Estimates from a network trained on simulations

Calculations on cubic Sm₃Sb₅Te₁₂ (I-43m) with ML-r2SCAN yield a hydrostatic piezoelectric strain coefficient (magnitude) of 0.10 pC/N.
Calculations on monoclinic RbSbBr₄ (C2/c) with ML-r2SCAN with spin–orbit coupling yield a hole-band spin splitting of 0.00 meV.
With ML-r2SCAN+U, we obtain for triclinic TaFe₅Mo₆O₂₈ (P1) an elastic modulus c33 of 75 GPa.
Calculations on monoclinic LiAl(SeO₄)₂ (C2) with ML-GW (G0W0 from r2SCAN) yield an estimated energy gap including spin-orbit interaction of 7.53 eV.